Estimates, from a fitted model

For each compound: ML-estimated band gap [eV]; ML-estimated coefficient of thermal conductivity [W/(m K)]
Sb₂Se₁.₃₂S₁.₆₈: 1.41, 1.05
CsMn2Cl5 (I4/mcm): 5.12, 0.93
EuSm₂Se₄: 1.49, 1.20
Gd₀.₉₂Y₀.₀₈NbO₄: 4.89, 3.12
Cl₄NiRb₃: 2.45, 0.95
RuAs₀.₉₇Er₀.₀₃Se: 0.91, 8.5
Al₀.₉In₀.₁N: 4.96, 18.9
CuSb₀.₁₉Bi₀.₈₁S₂: 1.01, 0.55
Cs₂O₂Zn: 3.82, 1.05
BiAgHfS₄: 1.31, 0.72
Rb2Pt0.8Sn0.2Br4: 1.96, 0.458
Ba3LaAs3O12 (R-3): 5.03, 1.74
LaIr2ClO4: 1.78, 4.52
CaLiSb: 1.36, 2.97
SiSb₂PbS₆: 1.81, 0.65
Pt6In32S21: 1.23, 1.87